* La6YS8 (space group Fm-3m): ML-r²SCAN+rVV10 Fermi-level density of states 0.385 per eV per atom
* Sc2CoIr (space group P4/mmm): ML-DFT-r2SCAN Fermi-level density of states 0.258 per eV per atom
* Zr2Rh5LaSi2 (space group P4/mbm): ML-DFT-r2SCAN Fermi-level density of states 0.486 per eV per atom
* Sc3Ir2Cu (space group Cmmm): ML-DFT-r2SCAN Fermi-level density of states 0.452 per eV per atom
* TiFe2Si2 (space group P-3m1): ML-DFT-r2SCAN Fermi-level density of states 0.411 per eV per atom
* ZrTi2Ag2Fe2 (space group C2/m): ML-DFT-r2SCAN Fermi-level density of states 0.62 per eV per atom
* V2Ni6Rh (space group C2/m): ML-DFT-r2SCAN Fermi-level density of states 0.94 per eV per atom
* La4Al4Co8Ni (space group Cm): ML-DFT-r2SCAN Fermi-level density of states 0.574 per eV per atom